1. Ga(SeO<sub>4</sub>)F (C2/c, #15), 300 K: ML-DFT (r2SCAN) isotopically pure κ<sub>ph</sub> 4.4 W/(m·K)